crystal, symmetry, method, result
Cs2YCuCl6, "Fm-3m, No. 225", ML-HSE06, predicted least direct gap 4.54 eV
Cs4Ge(Pt2S6)2, "C2/c, No. 15", ML-r²SCAN+rVV10 shifted to the HSE06 gap, onset of direct absorption at 1 per μm 2.68 eV